Surrogate-model predictions

Within ML-estimated DFT-HSE06, a pair made of tungsten on the indium site and a carbon interstitial in indium phosphide (InP) (remark: shallow levels aren't counted) is found to have a charge-state transition level (+/0) referenced to the VBM of 1.03 eV. Within estimated DFT-HSE06, a pair made of lithium on the carbon site and magnesium on the silicon site in 4H-silicon carbide (remark: shallow levels aren't counted) is found to have a charge-state transition level (3−/4−) referenced to the VBM of 3.03 eV. A pair made of calcium on the copper site and chlorine on the oxygen site in cuprite cuprous oxide was studied in ML-predicted DFT-HSE06 (remark: shallow levels aren't counted), where its charge-state transition level (2+/0) referenced to the VBM equals 0.7 eV. Within estimated DFT-HSE06, a vacancy of N next to interstitial Mn in β-Si3N4 (P63/m) (remark: shallow levels aren't counted) is found to have a charge-state transition level (−/2−) referenced to the VBM of 4.82 eV. Within estimated DFT-HSE06, a pair made of tantalum on the hafnium site and a sodium interstitial in baddeleyite-type hafnium oxide (remark: shallow levels aren't counted) is found to have a charge-state transition level (+/0) referenced to the VBM of 4.81 eV. Within ML-predicted DFT-HSE06, a pair made of niobium on the aluminum site and interstitial nitrogen in aluminum nitride (AlN) (remark: shallow levels aren't counted) is found to have a charge-state transition level (2−/3−) referenced to the VBM of 5.32 eV. Within ML-estimated DFT-HSE06, a pair made of cadmium on the beryllium site and zirconium on the beryllium site in wurtzite beryllium oxide (P6_3mc, #186) (remark: shallow levels aren't counted) is found to have a charge-state transition level (0/−) referenced to the VBM of 7.98 eV. A pair made of strontium on the hafnium site and a carbon interstitial in hafnon (hafnium silicate) was studied in ML-predicted DFT-HSE06 (remark: shallow levels aren't counted), where its charge-state transition level (−/2−) referenced to the VBM equals 4.27 eV. A pair made of arsenic on the oxygen site and a cobalt interstitial in anatase (titanium dioxide) was studied in ML-DFT-HSE06 (remark: shallow levels aren't counted), where its charge-state transition level (6+/4+) referenced to the VBM equals 2.04 eV. A pair made of gallium on the silicon site and tin on the silicon site in alpha-quartz silica was studied in estimated DFT-HSE06 (remark: shallow levels aren't counted), where its charge-state transition level (+/0) referenced to the VBM equals 0.16 eV. A pair made of tin on the cadmium site and a nitrogen interstitial in cadmium telluride (CdTe) was studied in surrogate DFT-HSE06 (remark: shallow levels aren't counted), where its charge-state transition level (+/−) referenced to the VBM equals 1.27 eV. Within surrogate DFT-HSE06, Al on Sc's site next to interstitial Fe in cubic Sc2O3 (Ia-3) (remark: shallow levels aren't counted) is found to have a charge-state transition level (3+/2+) referenced to the VBM of 1.6 eV. Within ML-predicted DFT-HSE06, a pair made of iron on the gallium site and phosphorus on the oxygen site in β-gallium oxide (C2/m, #12) (remark: shallow levels aren't counted) is found to have a charge-state transition level (4+/3+) referenced to the VBM of 1.59 eV. Within surrogate DFT-HSE06, a pair made of sulfur on the oxygen site and an indium vacancy defect in c-indium oxide (remark: shallow levels aren't counted) is found to have a charge-state transition level (2+/+) referenced to the VBM of 1.9 eV. B on Zr's site next to Mg on Zr's site in monoclinic ZrO2 (P21/c) was studied in surrogate DFT-HSE06 (remark: shallow levels aren't counted), where its charge-state transition level (0/−) referenced to the VBM equals 1.18 eV. A pair made of hafnium on the zinc site and a zinc vacancy defect in zinc oxide (ZnO) was studied in surrogate DFT-HSE06 (remark: shallow levels aren't counted), where its charge-state transition level (+/0) referenced to the VBM equals 0.4 eV.